Approximate values from a learned model for known or invented materials (not calculations):

When monoclinic PdCdPr₂O₆ in P2₁/c, monoclinic is calculated with ML-r²SCAN + SOC, the energy separation of the spin-split valence bands is 0.00 meV.
We ran ML-r²SCAN + SOC on cubic NbK₃Se₄ in I4̄3m, cubic and found that its energy separation of the spin-split valence bands is 0.00 meV.
We ran ML-r²SCAN + SOC on orthorhombic PdBaP₂O₇ in Imma, orthorhombic and found that its energy separation of the spin-split valence bands is 0.00 meV.
When monoclinic Al₂Si₂O₇ in C2/c, monoclinic is calculated with ML-r²SCAN + SOC, the energy separation of the spin-split valence bands is 0.00 meV.
We ran ML-r²SCAN + SOC on NaCa4(LaO3)3 in Ama2 and found that its energy separation of the spin-split valence bands is 0.15 meV.
We ran ML-r²SCAN + SOC on rhombohedral SrNiC₂O₆ in R3̄, rhombohedral and found that its energy separation of the spin-split valence bands is 0.00 meV.
When monoclinic B₉H₁₆O₄ in C2/c, monoclinic is calculated with ML-r²SCAN + SOC, the energy separation of the spin-split valence bands is 0.00 meV.
We ran ML-r²SCAN + SOC on Sr2CuNSe in P4/mmm and found that its energy separation of the spin-split valence bands is 0.00 meV.
When rhombohedral Sn₅O₂₅P₆ in R3̄, rhombohedral is calculated with ML-r²SCAN + SOC, the energy separation of the spin-split valence bands is 0.00 meV.
When monoclinic CuBSeO in Cc, monoclinic is calculated with ML-r²SCAN + SOC, the energy separation of the spin-split valence bands is 15.89 meV.
When rhombohedral GaKO₂ in R3̄m, rhombohedral is calculated with ML-r²SCAN + SOC, the energy separation of the spin-split valence bands is 0.00 meV.
When monoclinic PbIn₂Cl₂Hg₂ in C2/m, monoclinic is calculated with ML-r²SCAN + SOC, the energy separation of the spin-split valence bands is 0.00 meV.
We ran ML-r²SCAN + SOC on monoclinic C₇H₁₄AgF₃O₃Se₄Ti in P2₁, monoclinic and found that its energy separation of the spin-split valence bands is 4.05 meV.
We ran ML-r²SCAN + SOC on RbCdPO4 in Pa-3 and found that its energy separation of the spin-split valence bands is 0.00 meV.
When tetragonal NbTlRb₂Te₄ in I4̄2m, tetragonal is calculated with ML-r²SCAN + SOC, the energy separation of the spin-split valence bands is 1.68 meV.
We ran ML-r²SCAN + SOC on tetragonal Ag₂RaP₄O₁₂ in P4/nbm, tetragonal and found that its energy separation of the spin-split valence bands is 0.00 meV.